# Machine-learning estimates for materials that may not exist

| formula | space group | method | largest atomic moment [μB] |
|---|---|---|---|
| VSi₇Pb₇O₂₂ | P1, No. 1 | ML-HSE06 | 1.54 |
| YScCo₂Ni₆Pd₆ | I4/mmm, No. 139 | ML-r2SCAN | 2.07 |
| CuTiRuAs₆ | Cmmm, No. 65 | ML-r2SCAN | 0.327 |
| LaCrIrS₆ | P1̄, No. 2 | ML-r2SCAN | 2.43 |